# Estimates from a network trained on simulations for materials that may not exist (not calculations)

We ran ML-r²SCAN on Sr$_3$ZnRu$_2$O$_9$ [P$\bar{3}$m1] (temperature: 300) and found that its mean lattice thermal conductivity with one isotope of each element at 300 K by the Boltzmann equation in r2SCAN is 3.2 W/(m K).
We ran ML-r²SCAN+rVV10 with HSE06 band edges on triclinic Ca$_2$V$_2$O$_7$ (101)/tetragonal ZnGa$_2$S$_4$ (100) and found that its valence offset (film less substrate) is -1.0 eV.
When Ba$_2$AmTl$_4$PdO$_{12}$ [Fm$\bar{3}$m] (at 300 K) is calculated with ML-r²SCAN, the isotopically pure lattice thermal conductivity is 3 W/(m K).
We ran ML-r²SCAN+rVV10 with HSE06 band edges on C2/c Nb2O5(100) on P42/mnm SnO2(101), fit 2 and found that its valence offset (film less substrate) is 0.0 eV.